Estimates from a network trained on simulations for materials that may not exist

With ML-r2SCAN+rVV10, we obtain for K2As3 (No. 69) (remark: without LO-TO splitting) an ω_max(Γ) of 286 cm^-1.
With ML-r2SCANh, we obtain for NbBiO4 (No. 7) (remark: without LO-TO splitting) an ω_max(Γ) of 881 cm^-1.
Calculations on Li3Pb2US6 (No. 12) with ML-r2SCAN meta-GGA (remark: without LO-TO splitting) yield an ω_max(Γ) of 338 cm^-1.
With ML-r2SCAN meta-GGA, we obtain for Al3Ni6AsPd2 (I4/mcm) (remark: without LO-TO splitting) an ω_max(Γ) of 359 cm^-1.
Calculations on ordered Hg0.5Cd0.5Se (No. 160) with ML-r2SCAN+rVV10 (remark: without LO-TO splitting) yield an ω_max(Γ) of 183 cm^-1.
Calculations on Ba2Cu2PdS5 (C2/m) with ML-r2SCAN meta-GGA (remark: without LO-TO splitting) yield an ω_max(Γ) of 352 cm^-1.
With ML-r2SCAN meta-GGA, we obtain for W9Se11 (No. 176) (remark: without LO-TO splitting) an ω_max(Γ) of 276 cm^-1.
Calculations on Cd2ZnSe3 (Imm2) with ML-r2SCAN meta-GGA (remark: without LO-TO splitting) yield an ω_max(Γ) of 210 cm^-1.